Crystal & Symmetry & Case & Method & E$_{surf}$ [J m⁻²] \\
\hline
Ca$_{8}$H$_{2}$As$_{4}$O & I4/mmm & (103)-oriented surface & ML-r²SCAN & 0.85 \\